Estimates, from a fitted model

Columns: ML-estimated Young's modulus [GPa]; ML-estimated thermal conductivity λ [W/m·K]
AlCMo2 = 280 27.5
BaNaTbGe3O9 = 95 1.78
Zr0.94Y0.06O1.926 (No. 225) = 240 4.01
Pd2.92Y0.08Sb1.5As0.5 = 82 9.7
Te4.5Pt8.5 (No. 166) = 102 33.8
MnRu3Pt4 = 323 39.7
Rb3As5O9 = 24.8 1.61
Zr0.7Nb0.3C0.87 (No. 225) = 419 25.4
Ge2As2S = 52 3.79
Hf0.49Zr0.51B2 = 536 116
LaS2PGe = 66 1.49
Mg4GeCO4 = 141 4.06
TaHfCoC3 = 380 12.9
C0.96O0.04 = 223 121
CaCoSi1.95Ti0.05O6 = 162 4.13
Al0.8Co6.32W0.748Zn0.132 = 241 17.7
Mn0.17TePb0.83 = 51 1.01
Dy0.98Ca0.02 = 60 8.4
Al0.5857Ni2.0495Ga2.3428Fe0.022 = 190 59
K0.95Li0.05Na2 = 4.57 49.3
Y4Co1.55Au0.1Ag1.15Ge4 = 138 2.46
Ni0.94Cu0.06 = 214 138
LiAg3S6 = 31.9 1.21
Ga0.3333Co0.0232Mn0.3867Fe0.5568 = 161 7.7